Q: What does ML-r2SCAN+rVV10 with HSE06 band edges give for Be on Cd's site in BeCd4S5 (R3m) (in the growth that favours it most) (remark: further charges may be stable)?
A: The formation energy (charge +2, Fermi level at VBM) is 0.91 eV.

Q: What does ML-r2SCAN with HSE06 band edges give for a vacant sulfur site in RhSbS (P2_13, no. 198) (in the growth that favours it most) (remark: further charges may be stable)?
A: The formation energy (charge +2, Fermi level at VBM) is 1.22 eV.

Task: estimate the ML-r2SCAN with HSE06 band edges result for samarium at the aluminum position in ordered AlSb0.75P0.25 (P-43m, no. 215) (in the growth that favours it most) (remark: further charges may be stable).
Answer: formation energy (charge +2, Fermi level at VBM) 2.93 eV

Q: What does ML-r2SCAN with HSE06 band edges give for gallium on the germanium site in Ga2GeO5 (Cmcm, no. 63) (in the growth that favours it most) (remark: further charges may be stable)?
A: The formation energy (charge +2, Fermi level at VBM) is -0.19 eV.

Q: What does ML-r2SCAN with HSE06 band edges give for manganese at the calcium position in BaCa5O6 (C2/m, no. 12) (in the growth that favours it most) (remark: further charges may be stable)?
A: The formation energy (charge +2, Fermi level at VBM) is -3.37 eV.

Task: estimate the ML-r2SCAN+rVV10 with HSE06 band edges result for a vacant magnesium site in AgMg2GaSe4 (Cm, no. 8) (in the growth that favours it most) (remark: further charges may be stable).
Answer: formation energy (charge +2, Fermi level at VBM) 1.86 eV

Task: estimate the ML-r2SCAN with HSE06 band edges result for Ga on Ag's site in RbGa4Ag3S8 (Cc) (in the growth that favours it most) (remark: further charges may be stable).
Answer: formation energy (charge +2, Fermi level at VBM) -1.50 eV

Q: What does ML-r2SCAN with HSE06 band edges give for interstitial arsenic in ordered Ga0.5Al0.5As (P-4m2, no. 115) (in the growth that favours it most) (remark: further charges may be stable)?
A: The formation energy (charge +2, Fermi level at VBM) is 2.95 eV.